* Ac3P2Se (P-6m2): ML-DFT-r2SCAN unscreened plasma frequency 3.19 eV
* Ti-Mg-Co compound Ti4MgCo3 (P4/mmm): ML-DFT-r2SCAN unscreened plasma frequency 2.76 eV